Surrogate-model predictions for possibly hypothetical materials:

We ran ML-r²SCAN on rhombohedral CdIn$_{2}$P$_{2}$O$_{7}$ [R32] and found that its energy-harvesting figure of merit FOM_max is 1.88 GPa.

When monoclinic PdIr$_{2}$S$_{4}$ [P2$_{1}$/c] is calculated with ML-r2SCAN+rVV10 and r2SCAN, the polaron binding energy E$_{p}$ (holes) is 3.2 meV.

When rhombohedral LiSnP [R$\bar{3}$m] is calculated with ML-r2SCANh, the net spin moment is 0.000 μB per atom.

We ran ML-r²SCAN on Sc2Se [P63/mmc] and found that its reflectivity (650 nm) is 40.5 %.

When monoclinic K$_{2}$LaYNi$_{2}$Se$_{6}$ [P2$_{1}$/m] is calculated with ML-r2SCAN+SOC, the linear-in-k valence-band spin-splitting parameter is 0.0000 eV Å.

When rhombohedral Bi$_{6}$TeO$_{12}$ [R$\bar{3}$] is calculated with ML-r²SCAN, the ΔE(VB1–VB2) is 0.016 eV.

When LaHICl [R3m] is calculated with ML-HSE06, the predicted min. direct gap (incl. SOC) is 4.33 eV.

We ran ML-r2SCAN+U+rVV10 shifted to the HSE06 gap on hexagonal RbCoCl$_{3}$ [P6$_{3}$/mmc] and found that its ν$_{d}$ is 39.7.